In0.9375Al0.0625As0.6875Sb0.3125/Ga0.75In0.25Sb, pseudomorphic on InAs(001)
functional: ML-HSE06+SOC
remark: this method failed a lab check
conduction band offset of In0.25Ga0.75Sb with respect to In0.9375Al0.0625As0.6875Sb0.3125: 0.6 eV

Ga0.125In0.875As/Zn0.3125Cd0.6875Se0.1875S0.8125, pseudomorphic on GaSb(001)
functional: ML-HSE06+SOC
remark: this method failed a lab check
conduction band offset of Zn0.3125Cd0.6875Se0.1875S0.8125 with respect to In0.875Ga0.125As: 0.5 eV

InSb/In0.0625Al0.1875Ga0.75As0.625P0.375, pseudomorphic on GaAs0.5P0.5(110)
functional: ML-HSE06+SOC
remark: this method failed a lab check
conduction band offset of In0.0625Al0.1875Ga0.75As0.625P0.375 with respect to InSb: 0.9 eV

Al0.875Ga0.125P0.8125Sb0.1875/AlP, pseudomorphic on AlAs0.4375P0.5625(001)
functional: ML-HSE06+SOC
remark: this method failed a lab check
conduction band offset of AlP with respect to Al0.875Ga0.125P0.8125Sb0.1875: -0.2 eV

Ga0.0625Al0.9375P/In0.5625Al0.4375As0.6875P0.3125, pseudomorphic on AlAs(001)
functional: ML-HSE06+SOC
remark: this method failed a lab check
conduction band offset of In0.5625Al0.4375As0.6875P0.3125 with respect to Al0.9375Ga0.0625P: 0.4 eV

In0.5625Ga0.4375P0.25Sb0.75/In0.0625Ga0.9375As0.3125Sb0.6875 on AlSb(001)
functional: ML-HSE06+SOC
remark: this method failed a lab check
conduction band offset of In0.0625Ga0.9375As0.3125Sb0.6875 with respect to In0.5625Ga0.4375P0.25Sb0.75: -0.1 eV

Al0.9375In0.0625Sb/Al0.25In0.75As, pseudomorphic on In0.0625Ga0.9375Sb(001)
functional: ML-HSE06+SOC
remark: this method failed a lab check
conduction band offset of In0.75Al0.25As with respect to In0.0625Al0.9375Sb: -1.1 eV

GaN/In0.0625Al0.875Ga0.0625N on In0.125Al0.875N(0001)
functional: ML-HSE06+SOC
remark: this method failed a lab check
conduction band offset of In0.0625Al0.875Ga0.0625N with respect to GaN: 0.9 eV

Ge0.40625Si0.59375/Ga0.6875Al0.3125As, pseudomorphic on Ge(110)
functional: ML-HSE06+SOC
remark: this method failed a lab check
conduction band offset of Al0.3125Ga0.6875As with respect to Si0.59375Ge0.40625: 0.4 eV

Zn0.5Hg0.5S/Al0.75In0.25P, pseudomorphic on GaAs(001)
functional: ML-HSE06+SOC
remark: this method failed a lab check
conduction band offset of In0.25Al0.75P with respect to Hg0.5Zn0.5S: 0.8 eV

In0.625Ga0.375As0.125P0.875/GaAs0.625Sb0.375 on GaSb(001)
functional: ML-HSE06+SOC
remark: this method failed a lab check
conduction band offset of GaAs0.625Sb0.375 with respect to In0.625Ga0.375As0.125P0.875: -0.1 eV

Ga0.9375In0.0625As/GaAs, pseudomorphic on In0.1875Ga0.8125P(001)
functional: ML-HSE06+SOC
remark: this method failed a lab check
conduction band offset of GaAs with respect to In0.0625Ga0.9375As: 0.1 eV